Machine-learning estimates, not calculations

At the ML-estimated r2SCAN+rVV10 level, I4/mcm Ir3Si(101) on P4/mmm FePt(001) shows an ideal work of separation (W_sep) of 4.78 J/m^2.
According to ML-estimated r2SCAN+rVV10, Ru (101̄0) (P6₃/mmc) covered by Nb₃Si (100) (P4₂/n) has an ideal work of separation (W_sep) of 4.93 J/m^2.
At the ML-estimated r2SCAN+rVV10 level, SnO (001) (P4/nmm) covered by ThOS (001) (P4/nmm) shows an ideal work of separation (W_sep) of 0.68 J/m^2.
At the ML-estimated r2SCAN+rVV10 level, CaO₂ (001) (I4/mmm) covered by CaF₂ (111) (Fm3̄m) shows an ideal work of separation (W_sep) of 0.53 J/m^2.
According to ML-estimated r2SCAN+rVV10, R-3m Y2C(0001) on R-3m Sb(01-15) has an ideal work of separation (W_sep) of 2.17 J/m^2.
According to ML-estimated r2SCAN+rVV10, Pb (111) (Fm3̄m) covered by Ni₂Si (100) (Pnma) has an ideal work of separation (W_sep) of 2.26 J/m^2.
According to ML-estimated r2SCAN+rVV10, Ca₂Si (001) (Pnma) covered by Ru₇B₃ (101̄0) (P6₃mc) (remark: this method failed a lab check: work of separation) has an ideal work of separation (W_sep) of 3.32 J/m^2.
At the ML-estimated r2SCAN+rVV10 level, Pt₂Ge (101̄0) (P6̄2m) covered by Ta₃Al₂C (100) (P4₁32) shows an ideal work of separation (W_sep) of 4.68 J/m^2.
At the ML-estimated r2SCAN+rVV10 level, Pd₂B (010) (Pnnm) covered by ZrPtGe (100) (Pnma) shows an ideal work of separation (W_sep) of 3.67 J/m^2.
According to ML-estimated r2SCAN+rVV10, Ta (110) (Im3̄m) covered by Hf (101̄1) (P6₃/mmc) has an ideal work of separation (W_sep) of 4.12 J/m^2.
According to ML-estimated r2SCAN+rVV10, P63/m Nb3Te4(10-10) on I-42m Zr3GeO8(001) (remark: this method failed a lab check: work of separation) has an ideal work of separation (W_sep) of 1.24 J/m^2.
At the ML-estimated r2SCAN+rVV10 level, P63/mmc Pt2B(0001) on Fm-3m MgO(100) (remark: this method failed a lab check: work of separation) shows an ideal work of separation (W_sep) of 1.09 J/m^2.
According to ML-estimated r2SCAN+rVV10, Ir (110) (Fm3̄m) covered by Pd₂Si (101̄0) (P6̄2m) has an ideal work of separation (W_sep) of 4.16 J/m^2.
At the ML-estimated r2SCAN+rVV10 level, R-3m ScAlCO(01-12) on P-421m BaS3(001) shows an ideal work of separation (W_sep) of 1.32 J/m^2.
According to ML-estimated r2SCAN+rVV10, YGe₃ (021) (Cmcm) covered by TiSi₂ (111) (Fddd) has an ideal work of separation (W_sep) of 1.87 J/m^2.
At the ML-estimated r2SCAN+rVV10 level, P63/mmc Ti3AlC2(0001) on F-43m AlAs(111)A (remark: this method failed a lab check: work of separation) shows an ideal work of separation (W_sep) of 3.05 J/m^2.
At the ML-estimated r2SCAN+rVV10 level, RuIn₃ (101) (P4₂/mnm) covered by SrHg (110) (Pm3̄m) (remark: this method failed a lab check: work of separation) shows an ideal work of separation (W_sep) of 1.61 J/m^2.
According to ML-estimated r2SCAN+rVV10, SnO (001) (P4/nmm) covered by P (010) (Cmce) has an ideal work of separation (W_sep) of 0.31 J/m^2.
According to ML-estimated r2SCAN+rVV10, SrBiO₃ (011) (P2₁/c) covered by Ba₃Nb₂O₈ (0001) (R3̄m) has an ideal work of separation (W_sep) of 1.05 J/m^2.
According to ML-estimated r2SCAN+rVV10, CaCN₂ (011̄2) (R3̄m) covered by SrMg₂As₂ (0001) (P3̄m1) has an ideal work of separation (W_sep) of 0.87 J/m^2.
At the ML-estimated r2SCAN+rVV10 level, Pnma TiSi(001) on P213 CoSi(100) shows an ideal work of separation (W_sep) of 2.88 J/m^2.
According to ML-estimated r2SCAN+rVV10, Pd₇Se₄ (110) (P2₁2₁2) covered by Ru (101̄0) (P6₃/mmc) has an ideal work of separation (W_sep) of 3.37 J/m^2.
According to ML-estimated r2SCAN+rVV10, CuAu₃ (111) (Pm3̄m) covered by DyH₂ (111) (Fm3̄m) has an ideal work of separation (W_sep) of 2.34 J/m^2.
According to ML-estimated r2SCAN+rVV10, CoSi₂ (111) (Fm3̄m) covered by Cr₃C₂ (001) (Pnma) has an ideal work of separation (W_sep) of 3.95 J/m^2.
According to ML-estimated r2SCAN+rVV10, YNiSb (100) (F4̄3m) covered by MgPd (100) (Pm3̄m) (remark: this method failed a lab check: work of separation) has an ideal work of separation (W_sep) of 2.48 J/m^2.
According to ML-estimated r2SCAN+rVV10, B (101̄1) (R3̄m) covered by NdB₆ (111) (Pm3̄m) (remark: this method failed a lab check: work of separation) has an ideal work of separation (W_sep) of 2.39 J/m^2.
According to ML-estimated r2SCAN+rVV10, RuB₂ (001) (Pmmn) covered by Ta₂N (112̄1̄) (P3̄1m) has an ideal work of separation (W_sep) of 4.71 J/m^2.
According to ML-estimated r2SCAN+rVV10, Y₂Si₂O₇ (110) (C2/m) covered by In (101) (I4/mmm) (remark: this method failed a lab check: work of separation) has an ideal work of separation (W_sep) of 0.52 J/m^2.
At the ML-estimated r2SCAN+rVV10 level, I41/amd HfSiO4(100) on P-3m1 Mg3Sb2(0001) shows an ideal work of separation (W_sep) of 0.83 J/m^2.
According to ML-estimated r2SCAN+rVV10, Ni₃B (010) (Pnma) covered by CaAg (010) (Cmcm) has an ideal work of separation (W_sep) of 2.63 J/m^2.
According to ML-estimated r2SCAN+rVV10, CaZrO₃ (010) (Pnma) covered by Zr₃Ge (100) (P4₂/n) (remark: this method failed a lab check: work of separation) has an ideal work of separation (W_sep) of 2.36 J/m^2.
According to ML-estimated r2SCAN+rVV10, La(111) on PtSi(011) (MnP structure) (remark: this method has passed no lab check, and failed one on pairs that react) has a separation work of 3.15 J/m^2.